Task: estimate the ML-r²SCAN result for CrTiS (space group #198) (remark: without LO-TO splitting).
Answer: highest zone-center phonon 386 cm⁻¹

Task: estimate the ML model of a learned potential result for titanium silicon aluminum oxynitride glass (Si/(Ti+Si+Al) = 0.43, Al/(Ti+Si+Al) = 0.12, N/(N+O) = 0.31).
Answer: density 3.4 g/cm³

Q: What does ML-r2SCAN+rVV10 give for a two-layer CaI2 slab (remark: this method failed a lab check)?
A: The work of separation is 0.16 J/m².

Q: What does ML-r2SCAN+rVV10 give for amorphous Sc62Al38 oxide (remark: a learned potential made the glass)?
A: The Young's modulus is 140 GPa.

Q: What does ML-r2SCAN+rVV10 with HSE06 band edges give for S incorporated on the P sublattice (S(P)) in K2AuP (space group #63) (remark: further charges may be stable)?
A: The transition level above valence band (+1/0) is 1.5 eV.

Task: estimate the ML-r2SCAN+rVV10 result for amorphous Hf60Ge40 oxide (remark: a learned potential made the glass).
Answer: density 7.3 g/cm³

Task: estimate the ML-HSE06 result for the (001) surface plane of KSbS2 (space group #14) (from the bulk band edges).
Answer: ionization energy 5.2 eV

Q: What does ML-r2SCAN with HSE06's shift give for titanium hafnium oxynitride glass (Hf/(Ti+Hf) = 0.09, N/(N+O) = 0.34) (remark: a learned potential made the glass; this method failed a lab check)?
A: The predicted Tauc gap is 3.1 eV.